Estimated by a model fitted to DFT

Nb2O5 (111) (B-type pentoxide structure) with a CoAl (110) overlayer; ML-predicted r2SCAN+rVV10 (remark: this method failed a lab check: a work of adhesion's change between two substrates); ideal work of separation (W_sep) 1.3 J/m2
R-3m PtCoO2(0001) on Fm-3m Cu(100); ML-predicted r2SCAN+rVV10; separation work 5.1 J/m2
P6_3/mcm Zr5Si3 (10-10) on Pnma SrTa2O6 (001); ML-predicted r2SCAN+rVV10 (remark: this method failed a lab check: work of separation); separation work 2 J/m2
Fm-3m Ag (111) on Pnma NiGe (001); ML-predicted r2SCAN+rVV10; separation work 1.9 J/m2
P4_32_12 Cu2S (100) on I-42d CuGaSe2 (110); ML-predicted r2SCAN+rVV10; separation work 0.5 J/m2
Fd-3m Ti2C(100) on P4/mmm Ba2Nb5O9(001); ML-predicted r2SCAN+rVV10; separation work 3.4 J/m2
P6_3/mmc Nd (0001) on P-6m2 WC (11-20); ML-predicted r2SCAN+rVV10; separation work 3.4 J/m2
Fm-3m LaS (100) on Fm-3m TaC (100); ML-predicted r2SCAN+rVV10; separation work 1.3 J/m2
Fm-3m Al (100) on Pa-3 RuSe2 (100); ML-predicted r2SCAN+rVV10 (remark: this method failed a lab check: work of separation); separation work 1.5 J/m2
Im-3m Fe (100) on P4/mmm FePt (001); ML-predicted r2SCAN+rVV10; separation work 4.4 J/m2
Cmcm BaPd (010) on P4/mmm CuAu (110); ML-predicted r2SCAN+rVV10; separation work 1.6 J/m2
P6_3/mmc Nb2AlC (0001) on P6_3/mcm Y5Ge3 (0001); ML-predicted r2SCAN+rVV10; separation work 3.2 J/m2
C2/m As2Te3 (001) on P-3m1 Sm2O2Se (01-11); ML-predicted r2SCAN+rVV10; separation work 0.4 J/m2
P4_2/mnm CoGa3 (001) on P6_3/mmc C (0001); ML-predicted r2SCAN+rVV10; separation work 0.4 J/m2
Im-3m Ra(100) on P63mc GaN(10-10); ML-predicted r2SCAN+rVV10 (remark: this method failed a lab check: work of separation); separation work 1.5 J/m2
P63/mmc Hf2S(0001) on I-42m Cu2CdGeTe4(001); ML-predicted r2SCAN+rVV10 (remark: this method failed a lab check: work of separation); separation work 2.6 J/m2